Estimated by a model fitted to DFT

[ML-estimated r²SCAN+rVV10] tetrapalladium sulfide (001) [P-421c] covered by LaCd(100) [Pm-3m]: work of separation = 4.13 J m-2
[ML-estimated r²SCAN+rVV10] Cu3Sn(001) [Pmmn] covered by TaMoN(001) [P4/nmm]: work of separation = 1.28 J m-2
[ML-estimated r²SCAN+rVV10] Pm-3m NbO(100) on Pnma Ru4Si3(001): work of separation = 4 J m-2
[ML-estimated r²SCAN+rVV10] Cmcm ZrGe2(010) on P-6m2 ZrTe(11-20): work of separation = 2.2 J m-2
[ML-estimated r²SCAN+rVV10] RbO(001) [Immm] covered by nickel monoaluminide (110) [Pm-3m] (remark: this method failed a lab check: work of separation): work of separation = 0.46 J m-2
[ML-estimated r²SCAN+rVV10] praseodymium bromide (10-10) [P63/m] covered by ThNi2(10-11) [P6/mmm] (remark: this method failed a lab check: work of separation): work of separation = 0.62 J m-2
[ML-estimated r²SCAN+rVV10] nickel(110) [Fm-3m] covered by ruthenium dioxide (110) [P42/mnm]: work of separation = 2.33 J m-2
[ML-estimated r²SCAN+rVV10] platinum ditelluride (0001) [P-3m1] covered by zirconium pentatelluride (010) [Cmcm]: work of separation = 0.27 J m-2
[ML-estimated r²SCAN+rVV10] P-4m2 AlInP2(112) [zincblende (110)] on P-43m Cu3VSe4(110): work of separation = 0.96 J m-2
[ML-estimated r²SCAN+rVV10] P41212 Ti5Si4(101) on C2/m TaAs2(20-1): work of separation = 2.71 J m-2
[ML-estimated r²SCAN+rVV10] Pm-3m YbHg(110) on Im-3m Fe(100): work of separation = 2.23 J m-2
[ML-estimated r²SCAN+rVV10] tantalum(111) [Im-3m] covered by Ta4AlC3(0001) [P63/mmc]: work of separation = 4.33 J m-2